Surrogate-model predictions

According to estimated r2SCAN, silver migration by the vacancy mechanism in Si [Fd-3m] (diamond-cubic, on Si's site, paired with a vacancy of Si, charge +1) has a diffusion barrier of 1.27 eV.
According to surrogate r2SCAN, migration of interstitial Co in GaP [F-43m] (zinc-blende, charge +2) has a migration barrier of 0.67 eV.
According to estimated HSE06, a vacancy on the C sublattice next to C-site vanadium in 4H-silicon carbide has a binding energy of the complex (energy released on pairing) for vanadium_C^× + V_C^× → (vanadium_C-V_C)^× of 2.14 eV.
According to surrogate r2SCAN, N_O + V_O complex in the -1 charge state in HfO2 (polar orthorhombic) has a kinetic barrier to long-range diffusion of 2.82 eV.
According to estimated HSE06, the F_N substitutional defect adjacent to Be at a site normally held by B in BN [F-43m] has an energy lowering upon pairing, Be_B(-1) + F_N(+2) → Be_B–F_N(+1) of 2.45 eV.
At the estimated HSE06 level, the nearest-neighbour pair of Nb substituting for Ti and substitutional Si on the Ti site in rutile TiO2 shows a pair binding energy for a Fermi level at the host's own trapped hole's level of 0.01 eV.
According to ML-estimated HSE06, an As atom occupying an Al site next to a Ga atom occupying an Al site in α-Al2O3 [R-3c] (remark: shallow levels aren't counted) has a CBM-referenced depth of ε(-2/-4) of 0.3 eV.
At the ML-predicted HSE06 level, the 1NN complex of Cd substituting for Ga with an extra Cl atom between lattice sites in wurtzite GaN (remark: shallow levels aren't counted) shows a -1/-2 level, VBM-referenced of 3.01 eV.